Estimates, from a fitted model

For each compound: ML-estimated formation enthalpy [eV/atom]; ML-estimated average atomic volume [Å³]; ML-estimated Youngs modulus [gigapascals]
TiPtO₄ | -1.91, 10.70, 237
Bi₁₁.₃₂Sm₁.₅ReO₂₅.₆₈ | -1.49, 15.42, 81
Mg2S7Te2 | -0.62, 23.5, 45.2
Ga₃V | -0.18, 15.07, 193
Eu3Mg2Ni13 | -0.23, 14.64, 134
TeAs₂ | -0.06, 25.0, 65
titanium diphosphide | -0.88, 14.40, 238
TaCr6Ge3BiO16 | -2.17, 11.25, 192
Hg₃Sb₂ | 0.03, 27.8, 30.2
S₃Si | -0.63, 23.9, 22.5
Sm₄C₃O₁₂ | -2.93, 12.17, 123
NaLi3Mo2O8 | -2.24, 12.98, 68
ordered Ba₀.₅Sr₀.₅Y₂O₄ | -3.67, 15.29, 158
AlAs₃ (P2₁/c, monoclinic) | -0.28, 21.3, 87
europium disilicate | -3.37, 12.97, 151
Li2Y2 | 0.02, 27.2, 31.6